Surrogate-model predictions

{"formula": "copper(I) iodide (110) [F-43m]/zirconium triselenide (001) [P21/m] junction", "xc": "ML-predicted r2SCAN+rVV10", "interfacial work of separation [J/m²]": 0.21}
{"formula": "scandium monosulfide (100) [Fm-3m]/bismuth oxyiodide (001) [P4/nmm] junction", "xc": "ML-predicted r2SCAN+rVV10", "remark": "this method failed a lab check: work of separation", "interfacial work of separation [J/m²]": 0.43}
{"formula": "Nb3B2 (100) [P4/mbm]/hafnium (10-10) [P63/mmc] junction", "xc": "ML-predicted r2SCAN+rVV10", "interfacial work of separation [J/m²]": 4.59}
{"formula": "zirconium trialuminide (001) [I4/mmm]/YZn (100) [Pm-3m] junction", "xc": "ML-predicted r2SCAN+rVV10", "interfacial work of separation [J/m²]": 2.72}
{"formula": "vanadium (100) [Im-3m]/IrGe (011) [Pnma] junction", "xc": "ML-predicted r2SCAN+rVV10", "interfacial work of separation [J/m²]": 4.47}
{"formula": "Pnma TiB(001) on P63/mmc Cd(0001)", "xc": "ML-predicted r2SCAN+rVV10", "interfacial work of separation [J/m²]": 2.11}
{"formula": "tantalum disilicide (0001) [P6422]/potassium selenide (111) [Fm-3m] junction", "xc": "ML-predicted r2SCAN+rVV10", "remark": "this method failed a lab check: work of separation", "interfacial work of separation [J/m²]": 0.46}
{"formula": "ZrIr3 (111) [Pm-3m]/silica (10-10) [P3221] junction", "xc": "ML-predicted r2SCAN+rVV10", "remark": "this method failed a lab check: work of separation", "interfacial work of separation [J/m²]": 3.16}
{"formula": "hafnium (0001)/Ti-terminated aluminium diboride-type titanium diboride (0001)", "xc": "ML-predicted r2SCAN+rVV10", "remark": "this method has passed no lab check, and failed one on pairs that react", "interfacial work of separation [J/m²]": 4.44}
{"formula": "platinum diselenide (0001) [P-3m1]/tungsten mononitride (10-10) [P-6m2] junction", "xc": "ML-predicted r2SCAN+rVV10", "interfacial work of separation [J/m²]": 0.47}
{"formula": "hafnium monosilicide (210) [Pnma]/boron nitride (100) [F-43m] junction", "xc": "ML-predicted r2SCAN+rVV10", "remark": "this method failed a lab check: work of separation", "interfacial work of separation [J/m²]": 2.31}
{"formula": "Ga(010) on YAlO3(100) (orthorhombic perovskite structure)", "xc": "ML-predicted r2SCAN+rVV10", "remark": "this method failed a lab check: a work of adhesion's change between two substrates", "interfacial work of separation [J/m²]": 0.93}
{"formula": "calcium molybdate (112) [I41/a]/hafnium oxide (100) [P42/nmc] junction", "xc": "ML-predicted r2SCAN+rVV10", "interfacial work of separation [J/m²]": 0.96}
{"formula": "niobium tetratelluride (111) [P4/mcc]/zirconium diboride (10-11) [P6/mmm] junction", "xc": "ML-predicted r2SCAN+rVV10", "interfacial work of separation [J/m²]": 2.04}
{"formula": "Nb3B4 (101) [Immm]/zirconia (101) [P42/nmc] junction", "xc": "ML-predicted r2SCAN+rVV10", "remark": "this method failed a lab check: work of separation", "interfacial work of separation [J/m²]": 2.55}
{"formula": "zirconium diboride (11-20) [P6/mmm]/ScPt3 (100) [Pm-3m] junction", "xc": "ML-predicted r2SCAN+rVV10", "interfacial work of separation [J/m²]": 4.31}
{"formula": "P6/mmm YCu5(10-10) on R32 Ni3S2(10-11)", "xc": "ML-predicted r2SCAN+rVV10", "interfacial work of separation [J/m²]": 2.41}
{"formula": "gold (001)/fluorite-type cobalt disilicide (110)", "xc": "ML-predicted r2SCAN+rVV10", "remark": "this method has passed no lab check, and failed one on pairs that react", "interfacial work of separation [J/m²]": 2.66}
{"formula": "P2/c ScNbO4(010) on R-3c AlF3(01-12)", "xc": "ML-predicted r2SCAN+rVV10", "interfacial work of separation [J/m²]": 0.86}
{"formula": "YCu5 (0001) [P6/mmm]/titanium ditelluride (0001) [P-3m1] junction", "xc": "ML-predicted r2SCAN+rVV10", "interfacial work of separation [J/m²]": 1.47}
{"formula": "Ta5N6 (0001) [P63/mcm]/rubidium chloride (110) [Fm-3m] junction", "xc": "ML-predicted r2SCAN+rVV10", "remark": "this method failed a lab check: work of separation", "interfacial work of separation [J/m²]": 0.87}
{"formula": "Pnma Cr3C(010) on Fm-3m Co2FeAl(110)", "xc": "ML-predicted r2SCAN+rVV10", "interfacial work of separation [J/m²]": 5.18}
{"formula": "HfMo2 (100) [Fd-3m]/Sr4P2O (001) [I4/mmm] junction", "xc": "ML-predicted r2SCAN+rVV10", "remark": "this method failed a lab check: work of separation", "interfacial work of separation [J/m²]": 2}
{"formula": "P63/mmc Tm(0001) on R-3m Ti5Al2C3(0001)", "xc": "ML-predicted r2SCAN+rVV10", "interfacial work of separation [J/m²]": 3.2}
{"formula": "lutetium (10-11) [P63/mmc]/Pt6Si5 (001) [P21/m] junction", "xc": "ML-predicted r2SCAN+rVV10", "interfacial work of separation [J/m²]": 4.46}
{"formula": "hafnium (0001) [P63/mmc]/copper(I) iodide (10-10) [P63mc] junction", "xc": "ML-predicted r2SCAN+rVV10", "remark": "this method failed a lab check: work of separation", "interfacial work of separation [J/m²]": 2.15}
{"formula": "LaMg (110) [Pm-3m]/copper (100) [Fm-3m] junction", "xc": "ML-predicted r2SCAN+rVV10", "interfacial work of separation [J/m²]": 2.5}
{"formula": "technetium (10-11) [P63/mmc]/chromium dioxide (100) [P42/mnm] junction", "xc": "ML-predicted r2SCAN+rVV10", "interfacial work of separation [J/m²]": 2.78}
{"formula": "Zn(0001) on Na2O(110) (antifluorite structure)", "xc": "ML-predicted r2SCAN+rVV10", "remark": "this method failed a lab check: a work of adhesion's change between two substrates", "interfacial work of separation [J/m²]": 1.12}
{"formula": "MnIr (110) [P4/mmm]/molybdenum trioxide (100) [Pnma] junction", "xc": "ML-predicted r2SCAN+rVV10", "remark": "this method failed a lab check: work of separation", "interfacial work of separation [J/m²]": 2.08}
{"formula": "niobium (110) [Im-3m]/SrMg2Bi2 (0001) [P-3m1] junction", "xc": "ML-predicted r2SCAN+rVV10", "remark": "this method failed a lab check: work of separation", "interfacial work of separation [J/m²]": 1.64}
{"formula": "Cu3Al (021) [Pmmn]/AlInN2 (010) [Pmc21] [wurtzite (10-10)] junction", "xc": "ML-predicted r2SCAN+rVV10", "remark": "this method failed a lab check: work of separation", "interfacial work of separation [J/m²]": 2.08}